Crystal, Space group, Case, Functional, Remark, Result
WSi2Se2S4, "P3m1, No. 156", sulfur vacancy, ML-HSE06, further charges may be stable, transition level above valence band (0/-1) 1.19 eV
IrSi deposited on GaN(10-10), -, -, ML-r2SCAN with HSE06 band edges, this method failed a lab check, electron barrier 0.86 eV
"In0.625Ga0.375As0.5625P0.4375–Al0.8125Ga0.1875As0.625Sb0.375 heterointerface, coherently strained to (001)-oriented GaAs", -, -, ML-HSE06 with spin–orbit coupling, this method failed a lab check, electron barrier from the first layer into the second 0.41 eV
glassy Zn25Se40S35, -, -, ML-r²SCAN, a learned potential made the glass, static dielectric constant 9.8
LaYAs2, R-3m, -, ML-r2SCAN+rVV10, -, formation energy -1.83 eV/atom
fcc Au, -, dilute Nb impurity, ML-r²SCAN, -, heat of solution from its element 0.14 eV
Si2Pd3Al, "P63/mmc, No. 194", -, ML-r²SCAN, -, plasma frequency 5.47 eV
Bi impurity in Cu at T = 900 K, -, -, ML-r²SCAN, -, free energy of segregation to grain boundaries -1.00 eV
SrCo2Si2 (101), "I4/mmm, No. 139", -, ML-RPBE, -, adsorption energy of CH3 by RPBE 0.43 eV
amorphous Sb62P38 oxide, -, -, ML-r²SCAN, a learned potential made the glass, static dielectric constant 12.8
NbN on InP(110), -, -, ML-r2SCAN with HSE06 band edges, this method failed a lab check, electron barrier 0.34 eV
CdP2, "P43212, No. 96", zinc substituting for phosphorus, "an ML model of the study of a defect (r2SCAN, against HSE06's band edges)", further charges may be stable, "defect's formation energy in mid-gap, under the growth that favours it 2.02 eV"
film of tetragonal BaTiO3(110) on rhombohedral RbNdSe2(10-11), -, -, ML-r2SCAN+rVV10 with HSE06 band edges, 4f levels left out, valence offset (film less substrate) -1.86 eV
"P-3m1 SrMg2N2(0001) on P63/mmc InSe(0001), fit 2", -, -, ML-r2SCAN+rVV10, this method failed a lab check, work of separation 0.42 J/m²
In2SeS2, "P-3m1, No. 164", "neutral sulfur vacancy, under sulfur-rich conditions", ML-r2SCAN+rVV10, -, formation energy 2.00 eV
Ba2LuO3Cl, "P4/nmm, No. 129", -, ML-r²SCAN, -, hole mass 1.84 m_e